Machine-learning estimates, not calculations

| compound | functional | remark | work of separation [J/m²] |
|---|---|---|---|
| cubic NiSi2(111)/tetragonal Pt2Si(101) junction | estimated r²SCAN+rVV10 | - | 2.49 |
| Ru(0001)/TiAl-terminated Ti3AlN(001) | estimated r²SCAN+rVV10 | this method has passed no lab check, and failed one on pairs that react | 4.7 |